Approximate values: calculated results with some random noise added.

Approximate r2SCAN conduction band discontinuity ΔEc (positive if higher in Al₀.₂₅Ga₀.₇₅N) for the Al₀.₂₅Ga₀.₇₅N/GaN(0001) interface: about 0.34 eV.
Note that the approximate r2SCAN conduction band discontinuity ΔEc (positive if higher in AlN) for the interface of AlN on GaN(0001) is 1.4 eV.
The approximate HSE06 conduction band discontinuity ΔEc (positive if higher in In₀.₅Al₀.₅As) for the In₀.₅Al₀.₅As/In₀.₅Ga₀.₅As(001) interface is about 0.7 eV.
Based on approximate r2SCAN, the conduction band discontinuity ΔEc (positive if higher in Si₀.₅Ge₀.₅) for the interface of Si₀.₅Ge₀.₅ grown on (110) silicon (remark: the alloy is an ordered stand-in) is estimated at about -0.11 eV.
The approximate r2SCAN functional places the conduction band discontinuity ΔEc (positive if higher in Si₀.₅Ge₀.₅) for the interface of Si₀.₅Ge₀.₅ grown on (110) silicon (remark: the alloy is an ordered stand-in) at 0.0 eV.
The approximate HSE06 value of the conduction band discontinuity ΔEc (positive if higher in In₀.₅Ga₀.₅As) for the In₀.₅Ga₀.₅As/InP(001) interface is -0.25 eV.
In the approximate HSE06 description of the interface of Si0.75Ge0.25 on Si(001) (remark: the alloy is an ordered stand-in), the conduction band discontinuity ΔEc (positive if higher in Si₀.₇₅Ge₀.₂₅) is about -0.05 eV.
Next is the interface of GaAs grown on (001) germanium, where approximate HSE06 puts the conduction band discontinuity ΔEc (positive if higher in GaAs) at about -0.10 eV.
[approximate r2SCAN] The conduction band discontinuity ΔEc (positive if higher in Si) for the interface of Si on Si0.75Ge0.25(001) (remark: the alloy is an ordered stand-in) is about -0.04 eV.
